compound & symmetry & system & method & remark & ε(0/1−) − Ev [eV] \\
\hline
CuBe2LiS4 & I-4 & Cu vacancy & ML-DFT-HSE06 & further charges may be stable & 0.44 \\
TmMoO4Br & C2/m, no. 12 & vacancy on the O sublattice (V_O) & ML-DFT-HSE06 & further charges may be stable; 4f levels left out & 2.85 \\
MgGa4Sb4Se & P-3m1 & Sb vacancy & ML-DD-RSH-CAM & further charges may be stable & 0.23 \\
Na3Ag3W2O6F6 & R-3 & N on O's site & ML-r2SCAN with HSE06 band edges & further charges may be stable & 1.47 \\
CdGa4S7 & C2, no. 5 & vacancy on the Ga sublattice (V_Ga) & ML-r2SCAN+rVV10 with HSE06 band edges & further charges may be stable & 1.18 \\
Ag2Al2OSe3 & C2, no. 5 & F dopant on an O site (F_O) & ML-DFT-HSE06 & further charges may be stable & 1.85 \\
GaSe & R-3m, no. 166 & P dopant on a Se site (P_Se) & ML-r2SCAN+rVV10 with HSE06 band edges & further charges may be stable & 0.06 \\
MgAs4 & P4_12_12, no. 92 & C dopant on an As site (C_As) & ML-DD-RSH-CAM & further charges may be stable & 0.53 \\
paraelectric BaAl2O4 & - & vacancy on the O sublattice (V_O) & ML-DFT-r2SCAN & further charges may be stable & 5.68 \\
NaCuHfSe3 & Pnma, no. 62 & Fe dopant on a Hf site (Fe_Hf) & ML-r2SCAN+rVV10 with HSE06 band edges & further charges may be stable & 0.22 \\
CdP4 & P2_1/c, no. 14 & C dopant on a P site (C_P) & ML-DD-RSH-CAM & further charges may be stable & 0.01 \\
ferroelectric orthorhombic HfO2 & - & Nb dopant on a Hf site (Nb_Hf) & ML-DFT-HSE06 & further charges may be stable & 4.23 \\
Cu3TaS4 & P-43m, no. 215 & N dopant on a S site (N_S) & ML-r2SCAN with HSE06 band edges & further charges may be stable & 0.92 \\
BaIn2O4 & P2_1/c, no. 14 & N dopant on an O site (N_O) & ML-r2SCAN with HSE06 band edges & further charges may be stable & 1.61 \\
PdTc2O8 & P-4, no. 81 & N dopant on an O site (N_O) & ML-DFT-HSE06 & further charges may be stable & 1.82 \\
Mo3W2Se10 & P-1, no. 2 & Se-on-Mo antisite defect (Se_Mo) & ML-DD-RSH-CAM & further charges may be stable & 0.75 \\
Sr2Sn & Pnma, no. 62 & Na dopant on a Sr site (Na_Sr) & ML-r2SCAN with HSE06 band edges & further charges may be stable & 0.00 \\
MgZnSn14Bi14Se37 & P-1, no. 2 & Bi-on-Se antisite defect (Bi_Se) & ML-DD-RSH-CAM & further charges may be stable & 0.07 \\
CuAsS2 & I-42d, no. 122 & S-on-As antisite defect (S_As) & ML-r2SCAN with HSE06 band edges & further charges may be stable & 0.47 \\
Mg5O4S & Immm, no. 71 & Li dopant on a Mg site (Li_Mg) & ML-DD-RSH-CAM & further charges may be stable & 1.09 \\
GeAsSe & C2/m, no. 12 & I dopant on a Se site (I_Se) & ML-DD-RSH-CAM & further charges may be stable & 1.03 \\
Ba3AlAs3 & Pnma & Ba vacancy & ML-r2SCAN with HSE06 band edges & further charges may be stable & 0.15 \\
BaSnGe3O9 & P-6c2, no. 188 & Cs dopant on a Ba site (Cs_Ba) & ML-DD-RSH-CAM & further charges may be stable & 2.45 \\
CsAsSe2 & Pbca, no. 61 & O dopant on an As site (O_As) & ML-DFT-HSE06 & further charges may be stable & 0.73 \\
YTaO4 & C2/c & interstitial Ta & ML-DD-RSH-CAM & further charges may be stable & 5.52 \\
ZnSi2O5 & Pnma, no. 62 & O self-interstitial (O_i) & ML-DFT-HSE06 & further charges may be stable & 2.94 \\
IrAsSe & P213 & Se vacancy & ML-r2SCAN with HSE06 band edges & further charges may be stable & 1.67 \\
bismuth magnesium oxide Bi$_{2}$Mg$_{4}$O$_{9}$ & P$\bar{3}$c1, trigonal & cerium incorporated on the bismuth sublattice & ML-r2SCAN with HSE06 band edges & further charges may be stable & 1.31 \\
YF3 & P6_3/m, no. 176 & Mg dopant on an Y site (Mg_Y) & ML-DFT-HSE06 & further charges may be stable & 1.78 \\
Sr(STiN)2 & C2/c, no. 15 & C dopant on a N site (C_N) & ML-DFT-HSE06 & further charges may be stable & 0.57 \\
MgCdO2 & Cm & Ni on Mg's site & ML-DD-RSH-CAM & further charges may be stable & 4.38 \\
Sr5Mo2O7 & P-1, no. 2 & vacancy on the Mo sublattice (V_Mo) & ML-DFT-HSE06 & further charges may be stable & 0.94 \\